Machine-learning estimates for materials that may not exist:

* Ti2Be2Sc in P4/mbm: ML-r2SCAN meta-GGA mean atomic volume 14.8 Å^3/atom
* Ba₂F₉SbSr₃Te₂ in P-1: ML-r2SCAN+rVV10 effective mass of electrons along the crystallographic c axis 1.80 mₑ
* Al₂Ca₃Si₃Te₁₂ in Ia-3d: ML-r2SCAN meta-GGA vibrational Helmholtz energy A_vib at 50 K 25.8 meV per atom
* Co₄Si₁₄Th₅ in P2₁/c: ML-r2SCAN meta-GGA (ρλ)_max (worst transport axis) 67 ×10⁻¹⁶ Ω m²